These calculated values have been blurred a little, so none is exact

| compound | symmetry | system | method | remark | result |
|---|---|---|---|---|---|
| wurtzite GaN | No. 186 | germanium dopant on a gallium site neighboring a fluorine dopant on a nitrogen site | approximate HSE06 | - | binding energy of the complex (energy released on pairing) for Fermi energy at the conduction band edge 1.14 eV |
| β-Ga2O3 | No. 12 | lanthanum diffusing interstitially, 3+ charge state | approximate r²SCAN | r2SCAN's barrier changed by +0.32 eV from the smaller supercell to the larger, so it may not be converged in the cell's size; In r2SCAN a form with the displaced host atom further from the guest, or the host further rearranged, lies up to 0.8 eV below the lowest compact form; The r2SCAN search in 90 sites also met a path whose top is at only about 1.1 eV | migration energy along [0 1 0] 1.53 eV |
| zinc-blende GaSb | No. 216 | manganese diffusing interstitially, 2+ charge state, unpaired electrons: 5 | approximate HSE06 | - | migration barrier in all three dimensions 0.82 eV |
| m-ZrO2 | - | oxygen-site vacancy neighboring a nitrogen dopant on an oxygen site | approximate HSE06 | N_O–v_O(+6) may not be converged | E(6+/4+) - E_VBM 2.09 eV |
| rock-salt MgO | - | boron dopant on a magnesium site neighboring a boron dopant on a magnesium site | approximate HSE06 | - | binding energy of the complex (energy released on pairing) for Fermi energy at the valence band edge 0.99 eV |
| monoclinic HfZrO4 | No. 7 | yttrium dopant on a zirconium site neighboring a fluorine dopant on an oxygen site, modeled as an ordered alloy | approximate HSE06 | - | binding energy of the complex (energy released on pairing) for neutral pair from neutral constituents 4.83 eV |
| wurtzite AlN | - | zinc dopant on an aluminum site neighboring a lithium dopant on an aluminum site | approximate HSE06 | - | E(+/0) - E_VBM 0.59 eV |
| rutile GeO2 | No. 136 | germanium-site vacancy neighboring an arsenic dopant on a germanium site | approximate HSE06 | the host may rearrange around As_Ge–v_Ge(0); As_Ge–v_Ge can rearrange into a lower defect | E(0/2-) - E_VBM 1.26 eV |
| zinc-blende AlAs | No. 216 | ruthenium diffusing interstitially, neutral charge state, unpaired electrons: 2 | approximate r²SCAN | - | migration barrier in all three dimensions 1.64 eV |
| 2H-MoS2 | No. 194 | titanium dopant on a molybdenum site neighboring an oxygen dopant on a sulfur site | approximate HSE06 | - | E_CBM - E(-/2-) 0.34 eV |
| ferroelectric orthorhombic HfO2 | - | tantalum dopant on a hafnium site neighboring an aluminum dopant on a hafnium site | approximate HSE06 | - | E_CBM - E(2+/+) 5.82 eV |
| diamond-cubic Ge | Fd-3m | Si on Ge's site next to interstitial F | approximate HSE06 | - | binding energy of the complex (energy released on pairing) for (Si_Ge–F_i)⁻ formed from Si_Ge⁰ + F_i⁻ 0.57 eV |
| ZB InP | - | interstitial hydrogen neighboring a beryllium dopant on an indium site | approximate HSE06 | - | binding energy of the complex (energy released on pairing) for neutral pair from neutral constituents 2.05 eV |
| alpha-quartz SiO2 | P3221 | Ga on Si's site next to Sn on Si's site | approximate HSE06 | some electrons of Ga_Si–Sn_Si(-2) may be the host's own | E(-/2-) - E_VBM 7.13 eV |
| 4H-SiC | No. 186 | diffusion of silicon-site arsenic via silicon vacancies, 2- charge state, unpaired electrons: 1 | approximate r²SCAN | - | migration barrier in the (0 0 1) plane 2.7 eV |
| c-In2O3 | - | oxygen interstitial neighboring a gallium dopant on an indium site | approximate HSE06 | Ga_In–O_i(-2) is lower with its parts further apart; at or just beyond a band edge in HSE06 | E(0/2-) - E_VBM 2.93 eV |
| Al2O3 | R-3c | Zr migration by the interstitial mechanism, corundum, charge +2 | approximate HSE06 | - | migration energy along [0 0 1] 2.97 eV |
| diamond (C) | - | boron–vacancy pair | approximate HSE06 | - | binding energy of the complex (energy released on pairing) for (B_C–V_C)⁺ formed from B_C⁻ + V_C²⁺ 3.02 eV |
| wurtzite ZnO | P63mc | Na on Zn's site next to a vacancy of Zn | approximate HSE06 | the host may rearrange around Na_Zn–v_Zn(0); a level of Na_Zn may be missing | binding energy of the complex (energy released on pairing) for neutral pair from neutral constituents 1.7 eV |
| hexagonal La2O3 | No. 164 | diffusion of lanthanum-site hafnium via lanthanum vacancies, 2- charge state | approximate r²SCAN | - | migration barrier in the (0 0 1) plane 1.97 eV |
| h-BN | P63/mmc | N on B's site next to interstitial H | approximate HSE06 | - | binding energy of the complex (energy released on pairing) for (N_B–H_i)⁺ formed from N_B⁰ + H_i⁺ 1.52 eV |
| diamond cubic Si | Fd-3m | B on Si's site next to interstitial Ni | approximate HSE06 | - | E_CBM - E(0/-) 0.11 eV |
| zinc-blende GaP | No. 216 | chlorine diffusing interstitially, 1- charge state | approximate r²SCAN | - | migration barrier in all three dimensions 1.12 eV |
| rutile TiO2 | No. 136 | magnesium diffusing interstitially, 2+ charge state | approximate HSE06 | - | migration energy along [0 0 1] 0.48 eV |